# Neural-network predictions (not simulated directly)

a-C$_{73}$H$_{27}$ (mass density 2.165 g cm⁻³) | ML-r2SCAN+rVV10 (remark: a learned potential made the glass) | formation energy E$_{f}$: 0.31 eV per atom
a-B$_{61}$Si$_{24}$Zr$_{7}$O$_{8}$ (mass density 2.413 g cm⁻³) | ML-r2SCAN+rVV10 (remark: a learned potential made the glass) | formation energy E$_{f}$: -0.19 eV per atom
amorphous 54SiO$_{2}$-22.7B$_{2}$O$_{3}$-23.3GeO$_{2}$ (mol%) | ML-r2SCAN+rVV10 (remark: a learned potential made the glass) | formation energy E$_{f}$: -2.56 eV per atom
amorphous 42.9In$_{2}$O$_{3}$-57.1TiO$_{2}$ (mol%) | ML-r2SCAN+rVV10 (remark: a learned potential made the glass) | formation energy E$_{f}$: -2.49 eV per atom
amorphous Co64Zr22Al9Si5 | ML-r2SCAN (remark: a learned potential made the glass) | formation energy E$_{f}$: -0.15 eV per atom
amorphous Ge27S64Se9 | ML-r2SCAN+rVV10 (remark: a learned potential made the glass) | formation energy E$_{f}$: -0.20 eV per atom
amorphous 77B$_{2}$O$_{3}$-23WO$_{3}$ (mol%) | ML-r2SCAN+rVV10 (remark: a learned potential made the glass) | formation energy E$_{f}$: -2.46 eV per atom
a-Ga$_{3}$Te$_{68}$Ge$_{29}$ | ML-r2SCAN+rVV10 (remark: a learned potential made the glass) | formation energy E$_{f}$: 0.04 eV per atom
amorphous S65Si23Al12 oxide | ML-r2SCAN+rVV10 (remark: a learned potential made the glass) | formation energy E$_{f}$: -2.17 eV per atom
a-Hf$_{0.9}$Si$_{0.1}$O$_{1.085}$N$_{0.61}$ | ML-r2SCAN+rVV10 (remark: a learned potential made the glass) | formation energy E$_{f}$: -2.90 eV per atom
amorphous 51HfO$_{2}$-37SiO$_{2}$-12ZrO$_{2}$ (mol%) | ML-r2SCAN+rVV10 (remark: a learned potential made the glass) | formation energy E$_{f}$: -3.41 eV per atom
a-C$_{59}$B$_{27}$Fe$_{14}$ (mass density 2.802 g cm⁻³) | ML-r2SCAN+rVV10 (remark: a learned potential made the glass) | formation energy E$_{f}$: 0.45 eV per atom
a-Hf$_{0.5}$Sc$_{0.5}$O$_{0.7}$N$_{0.7}$ | ML-r2SCAN+rVV10 (remark: a learned potential made the glass) | formation energy E$_{f}$: -2.74 eV per atom
a-Ge$_{45}$S$_{35}$Se$_{20}$ | ML-r2SCAN+rVV10 (remark: a learned potential made the glass) | formation energy E$_{f}$: -0.18 eV per atom
amorphous 58.1BaO-22.6ZrO$_{2}$-7.5Al$_{2}$O$_{3}$-11.8TiO$_{2}$ (mol%) | ML-r2SCAN+rVV10 (remark: a learned potential made the glass) | formation energy E$_{f}$: -3.33 eV per atom
a-Si$_{18}$Te$_{50}$Se$_{32}$ | ML-r2SCAN+rVV10 (remark: a learned potential made the glass) | formation energy E$_{f}$: -0.10 eV per atom